Estimated by a model fitted to DFT

Within estimated HSE06, Ta on the C site paired with a vacant Si site in 4H-SiC in P63mc is found to have a binding energy (positive if they attract) (Ta_C(+2) + v_Si(0) → Ta_C–v_Si(+2)) of 4.36 eV.

The Hf_Zn-V_Zn pair with charge 0 in ZnTe (zinc-blende) was studied in surrogate HSE06, where its rate-limiting migration barrier equals 1.5 eV.

Substitutional Si on the O site paired with a single As atom replacing Zr at nearest-neighbour distance in monoclinic ZrO2 was studied in estimated HSE06, where its binding energy (positive if they attract) (As_Zr(-1) + Si_O(0) → As_Zr–Si_O(-1)) equals 2.61 eV.

Within ML-HSE06, a V_Hf vacancy next to interstitial N in monoclinic HfO2 in P21/c is found to have a binding energy (positive if they attract) (v_Hf(-1) + N_i(+2) → v_Hf–N_i(+1)) of 4.51 eV.

Vacancy-assisted O on Te sites (with V_Te) [+2] in zinc-blende CdTe was studied in ML-r2SCAN, where its energy barrier for diffusion (excluding formation) equals 1.27 eV.

Diffusion of interstitial vanadium in α-quartz silica (+3 charge state) was studied in estimated DFT (r2SCAN), where its migration barrier equals 0.64 eV.

The Pt_C-Si_C pair in diamond was studied in surrogate HSE06 (remark: shallow levels aren't counted), where its CBM-referenced depth of ε(+1/0) equals 3.79 eV.

Tellurium at an antimony site next to an extra, interstitial hydrogen atom in zinc-blende GaSb in F-43m was studied in ML-estimated HSE06, where its binding energy with the Fermi level at mid-gap equals 0.47 eV.